# Surrogate-model predictions for real and hypothetical materials

Compound; Symmetry; System; Theory; Remark; Result
Cu9Pd2Al(20-21); P-3m1; -; ML-r²SCAN; -; work function 4.69 eV
crystalline Nb3HfC4 on amorphous Al2O3 with 4.5 O/nm² between them; -; -; ML-r²SCAN; a learned potential made the glass; unrelaxed work of separation 2.49 J/m²
Pa (protactinium metal); Im-3m; dilute Ag solute; ML-r²SCAN; -; heat of solution from its element 0.37 eV
Sc3Mo2P7Pd6; I4/mmm; -; ML-r²SCAN; -; shear modulus 56 GPa
Cs6PbF8; R-3; -; ML-r²SCAN; -; mean linear thermal expansion at 300 K 28.0 ppm/K
YFeZnSi2; P3; -; ML-r²SCAN; -; shear modulus 66 GPa
(Li,La)O_x-inserted amorphous SiO2/HfO2 (inserted cations: 75% Li, 25% La); -; -; ML-r²SCAN; "a learned potential made the glass; this method failed a lab check; the HfO2 is largely crystalline"; threshold shift -0.836 V
Si10H11AgO; Fdd2; -; ML-r2SCAN+rVV10; -; formation energy -0.07 eV/atom
Ti6Cu17P7; I4mm; neutral Cu vacancy defect, copper-rich environment; ML-r²SCAN; -; formation energy 0.01 eV
amorphous 75.8SiO2–19.3La2O3–5B2O3 (mol%); -; -; ML-r2SCAN+rVV10; a learned potential made the glass; density 3.76 g/cm³
Au5Al3(110); Cmmm; -; ML-r²SCAN; -; work function 4.66 eV
Ba3ScInSb4; Pmn21; (110) surface; ML-r²SCAN; -; ionization potential 3.62 eV
AgGa2; P63/mcm; -; ML-r²SCAN; -; resistivity at 300 K 11.1 μΩ cm
VSb(SeO3)4; P21/c; -; ML-HSE06; -; electronic permittivity 3.50
Sc2MnIr5B2; P4/mbm; (211) surface; ML-r²SCAN; -; surface energy 2.38 J/m2
amorphous Bi67Nb22La11 oxide; -; -; ML-r²SCAN; a learned potential made the glass; static dielectric constant 27.5
Mn2WO5; Pbca; -; ML-r2SCAN+U; without LO-TO splitting; highest zone-center phonon 891 cm-1
Nb2WTe6; C2/m; -; ML-r2SCAN+rVV10; -; shear modulus 22.5 GPa
RaSr4LaAlTe8Pb; Pmmm; -; ML-r²SCAN; -; electronic permittivity by r2SCAN 6.95
Fr2AsO4; P21/c; -; ML-r²SCAN; -; electron effective mass 2.43 m_e
TiGe8RuO20; P21; -; ML-r²SCAN; -; electronic permittivity by r2SCAN 4.79
Cu4Si; I4/m; -; ML-r²SCAN; -; shear modulus 53 GPa
amorphous Ge13Te41S46; -; -; ML-r2SCAN+rVV10; a learned potential made the glass; Young's modulus 16.9 GPa
BeScBO4; P21/m; -; ML-HSE06; -; predicted band gap 5.94 eV